# Neural-network predictions for materials that may not exist (not calculations)

| formula | space group | system | method | remark | result |
|---|---|---|---|---|---|
| potassium thallium bromide (KTl5Br6) | C2/m, monoclinic | - | ML-r2SCAN+rVV10 shifted to the HSE06 gap | - | absorption threshold for vertical transitions at α = 1 μm⁻¹ 3.30 eV |
| Ru2AlGe2 | Cmmm | - | ML-DFT-r2SCAN | - | magnetisation μ0M 0.036 T |
| film of Ni (001) on LiYF4 (101) (scheelite type) | - | - | ML-r2SCAN+rVV10 | this method failed a lab check | contact angle (CA) 142 ° |
| Pr2AgCuO2Te2 | P-4m2 | - | ML-DFT-r2SCAN | 4f levels left out | r2SCAN Eg w/o SOC 1.86 eV |
| RbSe2N7O6 | I4/mmm, tetragonal | - | ML-DFT-r2SCAN | - | total IR intensity 5394 km/mol |
| Sr2CaP2 | Ibam | La on Ca's site | ML-r2SCAN+rVV10 with HSE06 band edges | further charges may be stable | (+1/0) charge transition level below the CBM 0.14 eV |
| Ba2CaTeO6 | P21/c, monoclinic | - | ML-DFT-r2SCAN | - | IIR of the strongest band 926 km/mol |
| ScHfNi6 | P63/mmc | - | ML-DFT-r2SCAN | - | D(EF) 0.492 per eV per atom |
| LaPdHg | P-62m | - | ML-DFT-r2SCAN | - | single-crystal elastic constant C11 112 GPa |
| Al8Zn2Pd | C2/m | - | ML-DFT-r2SCAN | - | ρ0 × λ 10.9 ×10⁻¹⁶ Ω m² |
| Y2Be2FeGe2O10 | P21/c, monoclinic | - | ML-DFT-HSE06 | - | magnetisation μ0M 0.091 T |
| CaAl2HfO6 | R3 | - | ML-DFT-r2SCAN | - | hole effective mass mh* in the (001) plane 4.4 m_0 |
| calcium zinc platinum oxide (Ca2ZnPtO6) | P21/c, monoclinic | - | ML-DFT-r2SCAN | - | DOS at EF 0.406 per eV per atom |
| RbBaInMoO6 | F-43m, cubic | - | ML-DFT-r2SCAN | - | centre of the most intense infrared absorption band 341 cm^-1 |
| TbHg (100) on top of Sr4P2O (001), coincidence cell 3 | - | - | ML-r2SCAN+rVV10 | - | interfacial dipole shift 1.66 eV |
| sodium fluoride (Na2F) | P-3m1, trigonal | - | ML-DFT-r2SCAN | - | r.m.s. Fermi speed 9.0 ×10⁵ m/s |